Machine-learning estimates, not calculations

At the ML-hybrid DFT (HSE06) level, boron incorporated on the aluminum sublattice paired with a lithium interstitial defect in wurtzite AlN shows an association energy (neutral pair from neutral constituents, positive means attraction) of 0.68 eV. At the ML-estimated hybrid DFT (HSE06) level, carbon incorporated on the hafnium sublattice paired with lutetium incorporated on the hafnium sublattice in monoclinic HfO2 (remark: shallow levels aren't counted) shows a (-5/-3) thermodynamic transition level above the valence band edge of 5.27 eV. At the ML-estimated hybrid DFT (HSE06) level, carbon incorporated on the oxygen sublattice paired with an iron interstitial defect in ordered Hf0.5Zr0.5O2 (Pc, no. 7) (compositionally ordered alloy) (remark: shallow levels aren't counted) shows a (-4/-2) thermodynamic transition level below the conduction band edge of 0.04 eV. According to ML-predicted hybrid DFT (HSE06), copper incorporated on the gallium sublattice paired with tantalum incorporated on the gallium sublattice in zinc-blende GaAs (F-43m, no. 216) has an association energy ((Cu(Ga)–Ta(Ga))[0] formed from Cu(Ga)[-2] + Ta(Ga)[+2], positive means attraction) of 1.13 eV. At the estimated hybrid DFT (HSE06) level, Ni on Ga's site next to Ti on Ga's site in β-Ga2O3 (C2/m) (remark: shallow levels aren't counted) shows an acceptor ionization energy (-1/0) of 3.97 eV. According to estimated hybrid DFT (HSE06), phosphorus incorporated on the silicon sublattice paired with a carbon vacancy in 4H-SiC (remark: shallow levels aren't counted) has a donor ionization energy (0/+1) of 1.26 eV. According to ML-hybrid DFT (HSE06), P on O's site next to interstitial Cl in anatase TiO2 (I41/amd) has an association energy ((P(O)–Cl(i))[+6] formed from P(O)[+5] + Cl(i)[+1], positive means attraction) of 0.15 eV. According to surrogate hybrid DFT (HSE06), yttrium incorporated on the indium sublattice paired with a zinc vacancy in ZnGaInO4 (P2/m, no. 10) (compositionally ordered alloy) (remark: shallow levels aren't counted) has a (0/+1) thermodynamic transition level above the valence band edge of 1.14 eV. According to surrogate hybrid DFT (HSE06), niobium incorporated on the gallium sublattice paired with scandium incorporated on the gallium sublattice in wurtzite GaN (P6_3mc, no. 186) has an association energy (Fermi energy at mid-gap, positive means attraction) of 0.2 eV. According to ML-estimated hybrid DFT (HSE06), B on Si's site next to interstitial Cr in α-quartz SiO2 (P3221) has an association energy ((B(Si)–Cr(i))[0] formed from B(Si)[-1] + Cr(i)[+1], positive means attraction) of 1.86 eV. At the ML-DFT (r2SCAN) level, gallium diffusing interstitially in bulk 2H-MoS2 (P6_3/mmc, no. 194) (q = +3) shows a migration barrier of 1.14 eV. At the ML-predicted hybrid DFT (HSE06) level, Ti on Cd's site next to interstitial Cu in zinc-blende CdTe (F-43m) (remark: shallow levels aren't counted) shows a (+1/+3) thermodynamic transition level above the valence band edge of 0.44 eV.